Task: estimate the ML-r2SCAN+rVV10 with HSE06 band edges result for Fm-3m Ir(111) on P4/mbm KAlF4(001) (remark: this method failed a lab check).
Answer: p-type barrier height 3.12 eV

Task: estimate the ML-r2SCAN+rVV10 result for Ca₂PuI₆ (space group #12).
Answer: estimated band-gap energy (incl. SOC) 0.14 eV